A fitted model's guesses for known or invented materials

| compound | symmetry | system | functional | remark | result |
|---|---|---|---|---|---|
| Li3TaO4 (001) [C2/c] covered by YSi2 (103) [I4_1/amd] | - | - | ML-r2SCAN+rVV10 with HSE06 band edges | this method failed a lab check | ΦBn 1.83 eV |
| SbS2 | P2_1 | - | ML-r2SCAN | - | high-frequency dielectric constant 10.1 |
| Ge9Si20As21S50 glass (at.%) | - | - | ML-r2SCAN+D3 | a learned potential made the glass | per-atom formation energy -0.34 eV atom⁻¹ |
| bcc Ta | - | isolated Ge impurity | ML-r2SCAN | - | solution energy referenced to the solute's elemental chemical potential -0.56 eV |
| Re solute in Al at 650 K | - | - | ML-r2SCAN | - | free energy of grain boundary segregation -0.29 eV |
| AgBiS2(10-11) slab | R-3m | - | ML-r2SCAN | - | valence band maximum below the vacuum level 4.77 eV |
| Rb2CeAcSe4 | P2/m | Ca_{Ce} defect | ML-HSE06 | further charges may be stable | ε(+1/0) − Ev 0.36 eV |
| MgTcRuB2 | Pmc2_1 | - | ML-r2SCAN | - | estimated energy gap 0.00 eV |
| PtO2 | P-3m1 | Cl on O's site, in the growth that favours it most | ML-r2SCAN+rVV10 with HSE06 band edges | further charges may be stable | formation energy ΔEf with the Fermi level at the center of the bandgap 2.72 eV |
| ZnSn2S4 | Pnma | - | ML-HSE06 | - | estimated energy gap 1.51 eV |
| C15H14O6 | P2_1 | - | ML-r2SCAN+rVV10 | - | average electron effective mass 9.6 m_0 |
| Sr8CuGe2 | C2/m | - | ML-r2SCAN | - | estimated energy gap 0.00 eV |
| Sr3Bi2Se6 | C2/m | V_{Bi} defect, at the allowed chemical potentials that minimize its formation energy | ML-r2SCAN+rVV10 with HSE06 band edges | further charges may be stable | formation energy ΔEf with the Fermi level at the center of the bandgap 1.58 eV |
| (ZnO)0.721(Ga2O3)0.11(SiO2)0.116(In2O3)0.052 glass | - | - | ML-r2SCAN+rVV10 | a learned potential made the glass | modulus of elasticity in tension 93 GPa |
| pyrochlore Gd2Mn2O7 | - | - | ML-r2SCANh | without LO-TO splitting | highest optical phonon frequency at Γ 694 cm^-1 |
| SrCuAs | P63/mmc | Pr on Cu's site, in the growth that favours it most | ML-r2SCAN with HSE06 band edges | further charges may be stable | formation energy ΔEf with the Fermi level at the center of the bandgap 3.78 eV |
| Ba3Te2O9 | P6_3/mmc | Sb_{Te} defect | ML-HSE06 | further charges may be stable | ε(+1/0) − Ev 0.39 eV |
| GaCaSbS4 | P2_1/m | - | ML-r2SCAN+rVV10 | - | formation energy -1.06 eV atom⁻¹ |
| BiCrBPTe6(011) slab | P-1 | from the bulk band edges | ML-HSE06 | - | valence band maximum below the vacuum level 5.14 eV |
| Be3Mn gate on a-HfO2 | - | - | ML-r2SCAN | a learned potential made the glass | work of adhesion Wad for rigid separation 3.23 J/m² |
| CaPt(PO4)2 | C2/m | (001) surface, from the bulk band edges | ML-HSE06 | - | valence band maximum below the vacuum level 5.36 eV |
| MnTl2V2PdF16 | Cmc2_1 | - | ML-r2SCAN+U+rVV10 | - | shear modulus μ 12.0 GPa |
| LaAl3C3 | P63/mmc | Al and La on each other's sites, charge: 0 | ML-r2SCAN | - | formation energy of a pair of neighbouring anti-site defects 4.45 eV |
| PtZnSn | I4/mmm | - | ML-r2SCAN | - | bulk resistivity at room temperature 13.0 uOhm cm |
| monolayer α-In2Se3 (octahedral In down)/Mg (10-10) | - | - | ML-r2SCAN+rVV10 with HSE06 band edges | this method failed a lab check | ΦBn -0.41 eV |
| Sb | R-3m | dilute Cr solute | ML-r2SCAN+rVV10 | - | solution energy referenced to the solute's elemental chemical potential 1.01 eV |
| ScRuB4(110) slab | Pbam | - | ML-r2SCAN | - | E_surf 2.61 J/m² |
| BeSnAsP | Cc | - | ML-r2SCAN | - | εs 12.4 |
| Ni(001) on CaTiO3(100) (orthorhombic perovskite structure) | - | - | ML-r2SCAN+rVV10 with HSE06 band edges | - | ΦBn 0.25 eV |
| CsNaTl3In5Se10 | P21 | - | ML-r2SCAN+rVV10 | - | hole effective mass 1.30 m_0 |
| Sb13P58S29 glass (at.%) | - | - | ML-r2SCAN+rVV10 | a learned potential made the glass | energy of formation ΔEf -0.02 eV atom⁻¹ |
| Ag2In2GeS6 | Cc | - | ML-r2SCAN+rVV10 | - | formation energy -0.51 eV atom⁻¹ |